Estimated by a model fitted to DFT

* wurtzite GaN, complex of a B_Ga substitution and Te substituting for N: estimated HSE06 (remark: shallow levels aren't counted) +2/+1 level relative to the VBM 0.35 eV